Surrogate-model predictions

surrogate HSE06 predicts that Sr on Zr's site next to interstitial Zr in monoclinic ZrO2 (remark: shallow levels aren't counted) has a transition level above valence band (-1/-2) of 4.88 eV.

ML-predicted HSE06 gives Mn replacing a Ga atom beside Mn at a Ga site in monoclinic Ga2O3 (remark: shallow levels aren't counted) a +2/+1 charge-state transition energy above the VBM of 1.32 eV.

ML-HSE06 gives As on O's site next to Sb on Sn's site in rutile SnO2 (remark: shallow levels aren't counted) a location of ε(+1/0) above the valence band edge of 1.73 eV.

ML-predicted HSE06 gives the Y_Hf-V_Hf pair in m-HfO2 (remark: shallow levels aren't counted) a 0/-1 level, VBM-referenced of 1.11 eV.

ML-HSE06 gives a complex of Ba on the Al site and substitutional Si on the Al sublattice in alpha-Al2O3 (R-3c) (remark: shallow levels aren't counted) a transition level above valence band (-2/-4) of 7.99 eV.

surrogate HSE06 gives a complex of the Sr_Ga substitutional defect and a single P atom replacing N at nearest-neighbour separation in hexagonal GaN (remark: shallow levels aren't counted) a 0/-1 charge-state transition energy above the VBM of 1.19 eV.

ML-estimated HSE06 hybrid DFT gives interstitial vanadium neighboring interstitial Fe in α-quartz GeO2 (P3121) (remark: shallow levels aren't counted) a double donor level (2+/+) above E_v of 3.04 eV.

estimated HSE06 gives an interstitial Li atom and S substituting for Ge on neighbouring sites in germanium (remark: shallow levels aren't counted) a +1/-1 ionization level above the VBM of 0.73 eV.

estimated HSE06 gives the C_i-Cu_i pair in sinoite (Si2N2O) (remark: shallow levels aren't counted) a thermodynamic -1/-3 level above the valence band of 6.37 eV.

surrogate HSE06 predicts that a chlorine atom at an interstitial site beside a carbon interstitial in silicon (remark: shallow levels aren't counted) has a 0/-1 thermodynamic level (from VBM) of 0.99 eV.

surrogate HSE06 predicts that the C_B-Li_i pair in bulk hexagonal BN (remark: shallow levels aren't counted) has a 0/-1 charge-state transition energy above the VBM of 5.23 eV.

ML-predicted HSE06 gives a single Li interstitial and an empty In lattice site on neighbouring sites in zinc-blende InP (remark: shallow levels aren't counted) a transition level above valence band (+1/0) of 0.18 eV.

ML-predicted HSE06 gives a vacancy of F next to interstitial N in fluorite CaF2 (remark: shallow levels aren't counted) an energy of the +2/+1 transition above the valence band top of 2.96 eV.

estimated HSE06 predicts that interstitial Ni as a nearest neighbour of F substituting for As in zinc-blende GaAs (remark: shallow levels aren't counted) has a ε(0/-2) above the valence band maximum of 1.23 eV.

surrogate HSE06 predicts that a complex of Fe substituting for Al and an extra, interstitial La atom in rhombohedral perovskite LaAlO3 (remark: shallow levels aren't counted) has a transition level for +3/+2 relative to the VBM of 2.57 eV.

ML-HSE06 gives a nearest-neighbor pair of a W atom occupying a Mo site and Ge on the Mo site in molybdenite (MoS2) (P63/mmc) (remark: shallow levels aren't counted) a transition level for -1/-2 relative to the VBM of 0.82 eV.